# Output of a DFT surrogate for known or invented materials

We ran ML-r2SCAN with HSE06 band edges on Mo on top of AlN(10-10) (remark: this method failed a lab check) and found that its electron barrier is 2.70 eV. When Sc3RuC4 on top of AlN(0001) is calculated with ML-r2SCAN with HSE06 band edges (remark: this method failed a lab check), the electron barrier is 2.51 eV. When ZrIr3 on top of c-BN(110) is calculated with ML-r2SCAN with HSE06 band edges (remark: this method failed a lab check), the electron barrier is 3.03 eV. When Au2Ga on BAs(001) is calculated with ML-r2SCAN with HSE06 band edges (remark: this method failed a lab check), the electron barrier is 1.37 eV. When YGa2 on top of InP(001) is calculated with ML-r2SCAN with HSE06 band edges (remark: this method failed a lab check), the electron barrier is 0.15 eV. We ran ML-r2SCAN with HSE06 band edges on Os on AlGaN2(000-1) (remark: this method failed a lab check) and found that its electron barrier is 2.03 eV. When Ni5Ga3 on top of Si(110), with segregated C is calculated with ML-r2SCAN with HSE06 band edges (remark: this method failed a lab check), the electron barrier is 0.54 eV. When Mo3Ge on top of AlGaN2(10-10) is calculated with ML-r2SCAN with HSE06 band edges (remark: this method failed a lab check), the electron barrier is 1.79 eV. When PdGa on AlN(000-1) is calculated with ML-r2SCAN with HSE06 band edges (remark: this method failed a lab check), the electron barrier is 3.17 eV. We ran ML-r2SCAN with HSE06 band edges on Yb on top of 3C-SiC(001) (remark: this method failed a lab check) and found that its electron barrier is 0.45 eV. We ran ML-r2SCAN with HSE06 band edges on Be5Au on top of SiGe(001) (remark: this method failed a lab check) and found that its electron barrier is 0.76 eV. We ran ML-r2SCAN with HSE06 band edges on Sc3In on Ge(001) (remark: this method failed a lab check) and found that its electron barrier is 0.25 eV. When Er on AlN(0001) is calculated with ML-r2SCAN with HSE06 band edges (remark: this method failed a lab check; 4f levels left out), the electron barrier is 2.15 eV. When Y5Ge3 on top of InGaP2(001) is calculated with ML-r2SCAN with HSE06 band edges (remark: this method failed a lab check), the electron barrier is 0.56 eV. We ran ML-r2SCAN with HSE06 band edges on ErSb on top of β-Ga2O3(001) (remark: this method failed a lab check; 4f levels left out) and found that its electron barrier is -0.01 eV. When ScZn12 on top of 4H-SiC(000-1) is calculated with ML-r2SCAN with HSE06 band edges (remark: this method failed a lab check), the electron barrier is 2.45 eV. We ran ML-r2SCAN with HSE06 band edges on PtGe on top of AlSb(001) (remark: this method failed a lab check) and found that its electron barrier is 0.97 eV. When YAu on top of Si(001), with segregated Be is calculated with ML-r2SCAN with HSE06 band edges (remark: this method failed a lab check), the electron barrier is 0.18 eV. We ran ML-r2SCAN with HSE06 band edges on Mo2C on top of SiGe(001) (remark: this method failed a lab check) and found that its electron barrier is 0.66 eV. When HfSn on top of diamond(111) is calculated with ML-r2SCAN with HSE06 band edges (remark: this method failed a lab check), the electron barrier is 3.96 eV. We ran ML-r2SCAN with HSE06 band edges on V2Ga5 on top of CdTe(110) (remark: this method failed a lab check) and found that its electron barrier is 0.20 eV. When VNi2Ga on Si(111), with segregated Li is calculated with ML-r2SCAN with HSE06 band edges (remark: this method failed a lab check), the electron barrier is 0.37 eV. When RhPb2 on top of 3C-SiC(001) is calculated with ML-r2SCAN with HSE06 band edges (remark: this method failed a lab check), the electron barrier is 0.72 eV. We ran ML-r2SCAN with HSE06 band edges on MoAl5 on top of AlGaAs2(110) (remark: this method failed a lab check) and found that its electron barrier is 0.80 eV.